At the ML-r²SCAN+rVV10 level, In2Ag2Sn2SeS7 in P-3m1 shows a bulk elastic modulus of 65 GPa.
According to ML-r2SCAN, La1 Nb1 W2 in Pnma has an elastic shear modulus of 40.6 GPa.